Surrogate-model predictions

| Crystal | Method | Remark | Work of separation [J/m2] |
|---|---|---|---|
| titanium diselenide (0001) on niobium(111) | ML-predicted r2SCAN+rVV10 | - | 2.3 |
| Fm-3m Pt(100) on Pnma SrZnO2(001) | ML-predicted r2SCAN+rVV10 | this method failed a lab check: work of separation | 1.89 |
| YRh2(111) on Co2MnSi(111) | ML-predicted r2SCAN+rVV10 | - | 3.7 |
| potassium zinc fluoride (100) on strontium fluoride (110) | ML-predicted r2SCAN+rVV10 | - | 1.03 |
| platinum(111) in contact with fluorite-structured cobalt disilicide (110) | ML-predicted r2SCAN+rVV10 | this method has passed no lab check, and failed one on pairs that react | 4.44 |
| beryllium(0001) in contact with Sr-terminated cubic perovskite-structured SrVO3(001) | ML-predicted r2SCAN+rVV10 | this method has passed no lab check, and failed one on pairs that react | 1.09 |
| P-4m2 InGaAs2(100) [zincblende (110)] on P213 RuSi(110) | ML-predicted r2SCAN+rVV10 | - | 1.92 |
| palladium(111) on Pt2Si3(10-10) | ML-predicted r2SCAN+rVV10 | - | 3.74 |